| Compound | Space group | Case | Theory | Remark | Result |
|---|---|---|---|---|---|
| La5Sb3 | #38 | - | ML-r²SCAN | - | electron-phonon resistivity at 300 K 114 μΩ·cm |
| beryllium chloride (BeCl2) | #225 | Be-site Fe (Fe(Be)) | ML-r2SCAN with HSE06 band edges | further charges may be stable | (1-/0) thermodynamic transition level above the valence band edge 5.38 eV |
| Hf4MnN5 | #87 | (211) surface | ML-r²SCAN | - | WF 2.76 eV |
| K2CsCoC6N6 | #14 | - | ML-r²SCAN | - | shear modulus 6.1 GPa |
| ThK2FrI8 | #10 | - | ML-r2SCAN+rVV10 | - | predicted VBM–CBM gap 1.50 eV |
| Al3Rh3Au4Ca2Se12 | #10 | - | ML-HSE06 | - | predicted VBM–CBM gap 0.90 eV |
| V3Sc2O6 | #62 | - | ML-HSE06 | - | predicted VBM–CBM gap 2.66 eV |
| Ni4TiLa2Ge3 | #115 | - | ML-r²SCAN | - | bulk modulus B 118 GPa |